Surrogate-model predictions

formula  space group  case  method  result
InGaZnO4  P2/m  Ge on In's site next to Sn on Zn's site, an ordered alloy  ML-HSE06  defect-pair binding energy for Ge_In(+1) + Sn_Zn(+2) → Ge_In–Sn_Zn(+3) -0.53 eV
monoclinic HfO2  P21/c  Lu occupying one Hf site as a nearest neighbour of an interstitial C atom  ML-estimated HSE06  pair binding energy (Lu_Hf(-1) + C_i(+4) → Lu_Hf–C_i(+3)) 1.21 eV